Task: estimate the ML-r2SCAN meta-GGA result for hexagonal AuGeBi (#176).
Answer: α_V/3 at 300 K 15 10⁻⁶/K

Q: What does ML-r²SCAN, quasi-harmonic to first order give for rocksaline MgMoN2?
A: The mean linear thermal expansion coefficient at 300 K from r2SCAN is 5 10⁻⁶/K.

Task: estimate the ML-r²SCAN, quasi-harmonic to first order result for orthorhombic Sc3Ir9Au10 (#51).
Answer: mean linear thermal expansion coefficient at 300 K from r2SCAN 10 10⁻⁶/K

Q: What does ML-r2SCAN meta-GGA give for GeBPO5 (Pna21)?
A: The α_V/3 at 300 K is 12 10⁻⁶/K.

Q: What does ML-r2SCAN meta-GGA give for hexagonal PtIn2Te5 (#186)?
A: The α_V/3 at 300 K is 12 10⁻⁶/K.

Task: estimate the ML-r²SCAN, quasi-harmonic to first order result for Pd3Au3Sn2 (Fdd2).
Answer: mean linear thermal expansion coefficient at 300 K from r2SCAN 18 10⁻⁶/K

Task: estimate the ML-r²SCAN+rVV10, quasi-harmonic to first order result for monoclinic Zr7Ti14S8 (#8).
Answer: mean linear thermal expansion coefficient at 300 K from r2SCAN 8 10⁻⁶/K

Q: What does ML-r²SCAN, quasi-harmonic to first order give for orthorhombic Ni12AlB5 (#71)?
A: The mean linear thermal expansion coefficient at 300 K from r2SCAN is 10 10⁻⁶/K.

Q: What does ML-r²SCAN, quasi-harmonic to first order give for PaTaC2 (Pnma)?
A: The mean linear thermal expansion coefficient at 300 K from r2SCAN is 5 10⁻⁶/K.

Q: What does ML-r²SCAN, quasi-harmonic to first order give for tetragonal ScPd7Ge2 (#139)?
A: The mean linear thermal expansion coefficient at 300 K from r2SCAN is 12 10⁻⁶/K.

Q: What does ML-r²SCAN, quasi-harmonic to first order give for orthorhombic OB (#63)?
A: The mean linear thermal expansion coefficient at 300 K from r2SCAN is 6 10⁻⁶/K.

Q: What does ML-r2SCAN meta-GGA give for orthorhombic HfMoWO8 (#58)?
A: The α_V/3 at 300 K is 4 10⁻⁶/K.